Estimated by a model fitted to DFT

Formula  Method  Remark  Work of separation [J/m²]
orthorhombic SrRuO3(100) on top of tetragonal Zr5Te4(100)  ML-r²SCAN+rVV10  -  2
R-3m KPrO2(0001) on Pnma BaCO3(001)  ML-r²SCAN+rVV10  -  0.81
Pm-3m YbIn(100) on Pm-3m LaPd3(100)  ML-r²SCAN+rVV10  -  3.08
monoclinic CuAl(001) on top of cubic Fe3Al(100)  ML-r²SCAN+rVV10  -  3.79
cubic TiRe(110) on top of cubic Tm2O3(110)  ML-r²SCAN+rVV10  this method failed a lab check: work of separation  2.35
Pb(001) on MoN(10−11) (δ-MoN structure)  ML-r²SCAN+rVV10  this method has passed no lab check, and failed one on pairs that react  1.6
Cc Cu2SiSe3(010) on Fd-3m La2Zr2O7(110)  ML-r²SCAN+rVV10  -  0.95
tetragonal HfH2(101) on top of trigonal Co2AlSi2(11-20)  ML-r²SCAN+rVV10  -  2.52
cubic YAg(100) on top of monoclinic Cu6Sn5(001)  ML-r²SCAN+rVV10  -  2.85
cubic K2Te(111) on top of tetragonal SrHCl(001)  ML-r²SCAN+rVV10  -  0.15
cubic ScF3(110) on top of orthorhombic SiS2(010)  ML-r²SCAN+rVV10  -  0.21
P21/m PbTi3O7(100) on Cmc21 K2Se3(100)  ML-r²SCAN+rVV10  -  0.57
Cu3Au(111) on LaGaO3(010) (orthorhombic perovskite structure)  ML-r²SCAN+rVV10  this method failed a lab check: a work of adhesion's change between two substrates  1.69
tetragonal Ga2AsP(001) [zincblende (100)] on top of rhombohedral La4Ti3O12(10-14)  ML-r²SCAN+rVV10  -  1.35
cubic ScAl3(110) on top of cubic Mg2Sn(110)  ML-r²SCAN+rVV10  this method failed a lab check: work of separation  1.41
cubic Fe(110) on top of tetragonal Ba2PbO4(112)  ML-r²SCAN+rVV10  this method failed a lab check: work of separation  2.6
tetragonal Bi2OS2(001) on top of cubic Li2O(111)  ML-r²SCAN+rVV10  -  0.32
tetragonal Y2BiO2(101) on top of trigonal Ta2N(10-10)  ML-r²SCAN+rVV10  -  2.51
tetragonal NbAs(001) on top of monoclinic NdS2(100)  ML-r²SCAN+rVV10  this method failed a lab check: work of separation  1.98
Pm-3m YbIn(111) on Fm-3m Au(111)  ML-r²SCAN+rVV10  -  2.54
Fd-3m HfMo2(100) on P21/m HfSe3(10-1)  ML-r²SCAN+rVV10  this method failed a lab check: work of separation  3.4
R32 Ni3Se2(10-11) on Pnnm In4Se3(010)  ML-r²SCAN+rVV10  this method failed a lab check: work of separation  0.54
Cmc21 WP2(021) on P6222 NbSi2(10-10)  ML-r²SCAN+rVV10  -  2.78
orthorhombic PtGe(011) on top of orthorhombic Mg2PN3(100)  ML-r²SCAN+rVV10  this method failed a lab check: work of separation  1.25